compound; functional; remark; electron injection barrier [eV]
Fm-3m Au(111) on P-4m2 InGaP2(112) [zincblende (110)]; ML-r2SCAN+rVV10 with HSE06 band edges; this method failed a lab check; 0.99
Pm-3m ZrRh3(111) on Fd-3m ZnAl2S4(100); ML-r2SCAN+rVV10 with HSE06 band edges; this method failed a lab check; 1.07
TiAl(101)/ZrS2(0001) contact; ML-r2SCAN+rVV10 with HSE06 band edges; this method failed a lab check; 0.22
I4/mmm NbGa3(001) on Fd-3m La2Sn2O7(100); ML-r2SCAN+rVV10 with HSE06 band edges; this method failed a lab check; 0.93
C2/m Hf2Te(100) on C2/m NiPS3(001); ML-r2SCAN+rVV10 with HSE06 band edges; this method failed a lab check; 1.15
P-6m2 NbN(10-10) on P4/nmm ThOTe(001); ML-r2SCAN+rVV10 with HSE06 band edges; this method failed a lab check; 0.58
PtCoO2(0001)/Ca2SnO4(010) contact; ML-r2SCAN+rVV10 with HSE06 band edges; this method failed a lab check; 1.62
TiAlN2(110) [rock salt (100)]/perovskite CaSnO3(010) contact; ML-r2SCAN+rVV10 with HSE06 band edges; this method failed a lab check; 0.16
YAg(111)/SrMg2Sb2(0001) contact; ML-r2SCAN+rVV10 with HSE06 band edges; this method failed a lab check; 0.38
Fe(110)/Sr2B2O5(001) contact; ML-r2SCAN+rVV10 with HSE06 band edges; this method failed a lab check; 1.82
α-W(110)/rhombohedral InSe(0001) contact; ML-r2SCAN+rVV10 with HSE06 band edges; this method failed a lab check; 0.61
I41md NbP(103) on I-42d AgInS2(110); ML-r2SCAN+rVV10 with HSE06 band edges; this method failed a lab check; 0.15
VTc(100)/AgCuS(010) contact; ML-r2SCAN+rVV10 with HSE06 band edges; this method failed a lab check; 0.45
Fm-3m Cu(111) on Pnma YScO3(001); ML-r2SCAN+rVV10 with HSE06 band edges; this method failed a lab check; 3.08
CaAg(010)/Ag3PS4(010) contact; ML-r2SCAN+rVV10 with HSE06 band edges; this method failed a lab check; 0.71
Mn3Ga(001)/Rb2Te(110) contact; ML-r2SCAN+rVV10 with HSE06 band edges; this method failed a lab check; 0.33
Pt(111)/LaYO3(001) contact; ML-r2SCAN+rVV10 with HSE06 band edges; this method failed a lab check; 3.90
NbB(010)/Ba3MgNb2O9(11-20) contact; ML-r2SCAN+rVV10 with HSE06 band edges; this method failed a lab check; 0.28
Al(110)/CsCl(110) contact; ML-r2SCAN+rVV10 with HSE06 band edges; this method failed a lab check; 2.35
YPt2(111)/PbS(111) contact, coincidence cell 4; ML-r2SCAN+rVV10 with HSE06 band edges; this method failed a lab check; -0.32
Ta2GaC(0001)/La2O2Te(102) contact; ML-r2SCAN+rVV10 with HSE06 band edges; this method failed a lab check; 0.98
P-6m2 NbN(10-11) on C2/c Nb2O5(100); ML-r2SCAN+rVV10 with HSE06 band edges; this method failed a lab check; 0.32
tetragonal MoO2(001)/cubic C(100) contact, coincidence cell 3; ML-r2SCAN+rVV10 with HSE06 band edges; this method failed a lab check; 4.49
NdPt2(110)/HfSiO4(101) contact, coincidence cell 2; ML-r2SCAN+rVV10 with HSE06 band edges; "this method failed a lab check; 4f levels left out"; 3.05
tetragonal MoO2(001)/WO3(001) contact; ML-r2SCAN+rVV10 with HSE06 band edges; this method failed a lab check; -0.73
Fm-3m Ag(110) on P63/mmc Li3As(0001); ML-r2SCAN+rVV10 with HSE06 band edges; this method failed a lab check; 0.23
Pmmn CuTe(001) on Pnma LaLuO3(111); ML-r2SCAN+rVV10 with HSE06 band edges; this method failed a lab check; 5.06
Fm-3m Cu(111) on R3c ZnSnO3(11-20); ML-r2SCAN+rVV10 with HSE06 band edges; this method failed a lab check; 0.22
NbSe2(0001)/ZrS2(0001) contact; ML-r2SCAN+rVV10 with HSE06 band edges; this method failed a lab check; 0.61
Pm-3m ZrRh3(110) on I-4 Cu2ZnGeTe4(001); ML-r2SCAN+rVV10 with HSE06 band edges; this method failed a lab check; 0.15
TaC(100)/tetragonal GeO2(110) contact; ML-r2SCAN+rVV10 with HSE06 band edges; this method failed a lab check; 0.22
Cr3C2(100)/InI(010) contact; ML-r2SCAN+rVV10 with HSE06 band edges; this method failed a lab check; 0.48